Properties predicted by machine learning for materials that may not exist:

| Compound | Space group | Functional | Piezoelectric voltage constant g33 maximized over crystal orientation [mV m/N] |
|---|---|---|---|
| BaS2Zn | I-42d | ML-r2SCAN | 90 |
| MgS2 | Pna21 | ML-r2SCAN | 46 |